Read every value below as a machine-learned estimate of what the stated method would give, not as a calculation or measurement. Some random noise has been added.

For an extra Zn atom between lattice sites in the interfacial region of Nb₀.₉Ti₀.₁O₂.₄₅/SiGe(001) (remark: an idealized interface; a learned potential made the glass), we find the ML-predicted r2SCAN meta-GGA interfacial segregation energy to be about -2.0 eV.
With ML-predicted r2SCAN meta-GGA, the interface segregation energy (lowest-energy interface site minus semiconductor bulk site) for the Ag₃Sn/Si(001) interface with substitutional P on the Si site (remark: an idealized interface) is -0.7 eV.
This section concerns S on the Ge sublattice located at the Ge(001)/Lu₀.₈Nb₀.₂O₁.₇ boundary (remark: an idealized interface; a learned potential made the glass), whose segregation energy per dopant atom in ML-predicted r2SCAN meta-GGA is -1.21 eV.
The ML-predicted r2SCAN meta-GGA number for the segregation energy (final minus initial energy as the dopant leaves the semiconductor interior for the best interface site) of the Co interstitial at the boundary between Si(001) and a film of Nb (remark: an idealized interface) is -2.7 eV.
We report the ML-predicted r2SCAN meta-GGA interfacial segregation energy for substitutional C on the Si site located at the Si(001)/Hf₂Pd boundary (remark: an idealized interface) as -1.94 eV.
The ML-predicted r2SCAN meta-GGA number for the segregation energy (energy change on moving the dopant from inside the semiconductor to its most stable interface site) of P substituting for Ge in the interfacial region of Hf₂Ga₃/Ge(111) (remark: an idealized interface) is -1.9 eV.
For Mn at an interstitial site at the interface between HfGe₂ and Si(001) (remark: an idealized interface), we find the ML-predicted r2SCAN meta-GGA segregation energy per dopant atom to be about -1.9 eV.
Within ML-predicted r2SCAN meta-GGA, the interfacial segregation energy for Cu at an interstitial site at the junction of Ni₃Sn₄ and Si(111) (remark: an idealized interface) comes to -1.4 eV.
Modelling the Sc_i defect in the interfacial region of Nb₃Pt/Si(001) (remark: an idealized interface) with ML-predicted r2SCAN meta-GGA, one finds that the interfacial segregation energy is about -2.6 eV.
Result for one Cl atom in an interstitial position at the interface of Si(001) with an overlayer of Y₂Au (relaxed from COD 2018284) (remark: an idealized interface), ML-predicted r2SCAN meta-GGA level, segregation energy (energy change on moving the dopant from inside the semiconductor to its most stable interface site): -5.88 eV.
The segregation energy (dopant energy at the best interface site minus that inside the semiconductor) that ML-predicted r2SCAN meta-GGA assigns to the Gd₃Si₅ (AlB2 type with ordered vacancies)/SiGe(001) heterointerface hosting one Al atom in place of a host Si atom (remark: an idealized interface) is -0.91 eV.
ML-predicted r2SCAN meta-GGA minimum segregation energy (interface minus semiconductor interior, at the most favourable site) for the Pt_i defect where In₀.₉P₀.₁O₁.₆ meets Si(001) (remark: an idealized interface; a learned potential made the glass): about -0.84 eV.
Using ML-predicted r2SCAN meta-GGA, we find that the segregation energy per dopant atom for an extra Zr atom between lattice sites at an interface site in the HfGe₂/Si(001) stack (remark: an idealized interface) is -2.4 eV.
In this work, the energy of segregation (dopant at the optimal interface site minus dopant in the semiconductor) for a substitutional Sn atom at the Ge(111) face beneath a layer of Y₃Si₅ (AlB2 type with ordered vacancies) (remark: an idealized interface) at the ML-predicted r2SCAN meta-GGA level is about 0.1 eV.
The ML-predicted r2SCAN meta-GGA value of the bulk-to-interface transfer energy (dopant energy at the best interface site minus that in the semiconductor) for an interface between TiNi₃ and Si(111) containing the Ga-on-Si substitution (remark: an idealized interface) is -1.2 eV.
